Machine-learning estimates for known or invented materials (not calculations)

## BaMo(PO4)2 in P-1, barium vacancy (V_Ba) diffusion, ion charge: 2, path: the easiest
ML-r²SCAN+U on a learned potential's paths results
migration energy ΔEm: 1.75 eV

## Y2O3 in Ia-3, oxygen vacancy (V_O) diffusion, ion charge: -2, path: the easiest
ML-HSE06 on a learned potential's paths results
migration energy ΔEm: 0.97 eV

## CrFe3B2 in Fmm2, chromium vacancy (V_Cr) diffusion, path: the easiest
ML-r²SCAN on a learned potential's paths results
migration energy ΔEm: 2.53 eV

## CaMn2F6 in C2/c, diffusion of interstitial fluorine, ion charge: 1, path: the easiest
ML-HSE06 on a learned potential's paths results
migration energy ΔEm: 0.23 eV